Surrogate-model predictions

surrogate r²SCAN+rVV10 run on Pmc21 AlGaN2(010) [wurtzite (10-10)] on R-3c TeO3(01-12) finished: work of separation = 1.83 J/m²
surrogate r²SCAN+rVV10 run on Im-3m V(111) on P63/mmc Ho(10-10) finished: work of separation = 3.31 J/m²
surrogate r²SCAN+rVV10 run on CuInTe₂ (110) on top of PbF₄ (001) finished: work of separation = 1.14 J/m²
surrogate r²SCAN+rVV10 run on ZrN (100) on top of monoclinic HfZrO₄ (001) [ferroelectric hafnia (100)] (remark: this method failed a lab check: work of separation) finished: work of separation = 2.18 J/m²
surrogate r²SCAN+rVV10 run on rhombohedral Ga₂O₃ (0001) on top of Cs₂TeBr₆ (111) finished: work of separation = 0.38 J/m²
surrogate r²SCAN+rVV10 run on Pt₂Te₃ (0001) on top of YPd₃ (110) finished: work of separation = 1.73 J/m²
surrogate r²SCAN+rVV10 run on film of Pb (001) on BaO-terminated BaZrO₃ (001) (cubic perovskite structure) (remark: this method failed a lab check: a work of adhesion's change between two substrates) finished: work of separation = 0.49 J/m²
surrogate r²SCAN+rVV10 run on Co₂MnSi (111) on top of TlInS₂ (0001) (remark: this method failed a lab check: work of separation) finished: work of separation = 1.22 J/m²
surrogate r²SCAN+rVV10 run on film of Hf (0001) on VN (001) (rock salt structure) (remark: this method has passed no lab check, and failed one on pairs that react) finished: work of separation = 3.77 J/m²
surrogate r²SCAN+rVV10 run on BeSe (110) on top of Ba₂In₂O₅ (100) finished: work of separation = 1.45 J/m²
surrogate r²SCAN+rVV10 run on film of Ir (111) on C-terminated W₂C (110) (ζ-Fe2N structure) (remark: this method has passed no lab check, and failed one on pairs that react) finished: work of separation = 3.84 J/m²
surrogate r²SCAN+rVV10 run on TaNi₂ (001) on top of Ti₆O (101̄0) finished: work of separation = 4.71 J/m²
surrogate r²SCAN+rVV10 run on Mo₂N (001) on top of SiB₃ (100) (remark: this method failed a lab check: work of separation) finished: work of separation = 3.64 J/m²
surrogate r²SCAN+rVV10 run on TiTc (110) on top of Nb₃B₂ (100) finished: work of separation = 4.92 J/m²
surrogate r²SCAN+rVV10 run on RuAl(110) on GeO2(110) (rutile structure) (remark: this method failed a lab check: a work of adhesion's change between two substrates) finished: work of separation = 1.65 J/m²
surrogate r²SCAN+rVV10 run on Nb₄O₅ (201) on top of Mg₂Ge (110) (remark: this method failed a lab check: work of separation) finished: work of separation = 1.56 J/m²
surrogate r²SCAN+rVV10 run on Cmcm TiSi2(010) on Im-3m Fe(100) finished: work of separation = 4.28 J/m²
surrogate r²SCAN+rVV10 run on cubic CdSe (110) on top of cubic GeTe (100) finished: work of separation = 0.51 J/m²
surrogate r²SCAN+rVV10 run on Ti (101̄0) on top of ZrTe (112̄0) finished: work of separation = 2.71 J/m²
surrogate r²SCAN+rVV10 run on film of Li (110) on Y₂Si₂O₇ (110) (thortveitite structure) (remark: this method failed a lab check: a work of adhesion's change between two substrates) finished: work of separation = 1.21 J/m²
surrogate r²SCAN+rVV10 run on CuSe₂ (101) on top of VN (100) finished: work of separation = 1.2 J/m²
surrogate r²SCAN+rVV10 run on Cu₂HgSiTe₄ (110) on top of InP (110) finished: work of separation = 0.83 J/m²
surrogate r²SCAN+rVV10 run on I4/mcm W5Si3(101) on P63/mmc Hf(0001) finished: work of separation = 4.6 J/m²
surrogate r²SCAN+rVV10 run on P63/mmc NiSb(10-10) on Fm-3m BaTe(100) (remark: this method failed a lab check: work of separation) finished: work of separation = 0.44 J/m²